Values estimated by a neural network for materials that may not exist.

When the (103) surface of Sr2LaScO5 (space group P-421m) (from the bulk band edges) is calculated with ML-DFT (r2SCAN), the ionization potential is 4.40 eV.